Throughout this document, values are a machine-learned model's estimates of what the named functional would produce, not calculations or measurements. Some random noise has been added.

With exchange and correlation described by ML-predicted r²SCAN, the work of adhesion (energy per area to part the interface into relaxed surfaces, leaving the impurity where the energy is lower) for a layer of TiN(001) on a substrate of polar orthorhombic hafnia-structured HfO2(100) with 5.5 atoms/nm² of fluorine sandwiched between them (remark: not checked against measurements) is 1.3 J m-2.
We consider the vacancy-dopant cluster AlMg2V in diamond-cubic germanium (Fd-3m, no. 227), for which the ML-predicted HSE06 vacancy-dopant cluster binding energy (amount by which the neutral cluster lies below all its isolated neutral parts) is 3.2 eV.
For the complex formed when the Ag_i defect joins a vacant site bordered by three P in substitutional positions in Si (remark: all defects neutral), we find the ML-predicted HSE06 binding energy of the added interstitial to be 4.2 eV.
In this work, the complex binding energy (energy cost of separating the pair) for neutral pair from neutral constituents for a Sc–Mn defect pair (Sc(Si)–Mn(i)) in 3C-CSi at the ML-predicted HSE06 level is 2.74 eV.
The ML-predicted r²SCAN result for the film-substrate work of separation (including relaxation, with the impurity remaining on the surface where it is more stable) of Al(001)/Ti-terminated TiB2(0001) with 6.3 atoms/nm² of chlorine between film and substrate (remark: not checked against measurements) is 0.52 J m-2.
Next is Au(111) in contact with SrO-terminated SrTiO3(001) across an interface containing boron at 0.17 monolayer coverage (remark: this method failed a lab check: a work of adhesion's change between two substrates), where ML-predicted r²SCAN+rVV10 puts the interfacial work of separation at about 1.3 J m-2.
Modelling the W_i defect at the interface between Ga (α-gallium) and Si(111) (remark: an idealized interface) with ML-predicted r²SCAN, one finds that the segregation energy (energy change on moving the dopant from inside the semiconductor to its most stable interface site) is -1.93 eV.
Question: For an interface between ZrGe (FeB type) and Ge(001) containing one scandium atom in an interstitial position (remark: an idealized interface), what is the segregation energy (final minus initial energy as the dopant leaves the semiconductor interior for the best interface site) in ML-predicted r²SCAN? Answer: -2.6 eV.
Property: binding energy (neutral defects, > 0 is attractive); system: a Ni-for-Zn substitution neighboring a Se-for-O substitution in wurtzite ZnO (P63mc, No. 186); ML-predicted HSE06 value: 0.27 eV.
